Estimates, from a fitted model

ML-estimated heat of formation [eV/atom]:
Na2TiH4Br2O4 is -1.7
ZrC₀.₃₅O₀.₆₅ is -2.3
Ta₃Er is 0.02
Ti₀.₁₄Sc₀.₈₆O₁.₉₁₇₄ is -3.6
BP₂ is -0.35
TaH₅ is 0.09
YTl2 (Fm-3m) is -0.42
CuMgTe₂ is -0.53
Rb2SeBr6 is -1.0
cubic Au₂In (No. 227) is -0.16
TbBrO is -3.3
SmTiFeO5 is -3.0
Ni₂CeH₇ is -0.30
BiS0.9Se0.1I is -0.40
Y₇Pt₃ is -0.9
YSb3Br3S3Cl3 is -1.1